Surrogate-model predictions

[ML-predicted r2SCAN] SiC (P63mc), W interstitial, q = +2, 4H: migration barrier = 2.61 eV